Crystal  Symmetry  Theory  Result
MoN(101̄0) [P6₃mc]/NiSi₂(111) [Fm3̄m]  -  ML-r²SCAN+rVV10  contact potential -0.15 eV
Ba2CuMg4Ge3  P-4m2  ML-DFT (r2SCAN)  elastic constant (C44) 29.7 GPa
Al-Zr-Fe compound AlZr₃Fe₄  P4/mmm  ML-DFT (r2SCAN)  reflectance (450 nm) 49.2 %
Sr₃Li₄Ge₂N₆  C2/m  ML-DFT (r2SCAN)  net magnetic moment 0.000 μB per atom